La₂Mn₃Si₄ [Cmce] | ML-r²SCAN | elastic tensor component C13 43 GPa
chromium(VI) oxide [P6/mmm] | ML-r²SCAN | elastic tensor component C13 16 GPa
YAgF4 [I41/amd] | ML-r²SCAN | elastic tensor component C13 68 GPa
GaRh₆Ti [P4/mmm] | ML-r²SCAN | elastic tensor component C13 202 GPa
La₈Mg₃Ru₂Si₂Sm [Fddd] | ML-r²SCAN | elastic tensor component C13 31 GPa
Mg4Te3S [R3m] | ML-r2SCAN+rVV10 | elastic tensor component C13 30 GPa
Bi₂CsPt₂ [I4/mmm] | ML-r²SCAN | elastic tensor component C13 27 GPa
SrMg2ZrSc2Zn2 [Amm2] | ML-r²SCAN | elastic tensor component C13 33 GPa